Approximate values from a learned model for materials that may not exist (not simulated directly):

formula	symmetry	system	method	remark	acceptor ionization energy (0/1-) [eV]
tetragonal SiO(SO3)	#82	O(i)	ML-r²SCAN+rVV10 with HSE06 band edges	further charges may be stable	3.34
cubic CdS2	#205	Cl(S)	ML-HSE06	further charges may be stable	0.46
monoclinic ordered AgInTe0.5S1.5	#5	V(S)	ML-DD-RSH-CAM	further charges may be stable	1.59
triclinic RuB4P4	#1	C(P)	ML-r²SCAN with HSE06 band edges	further charges may be stable	0.09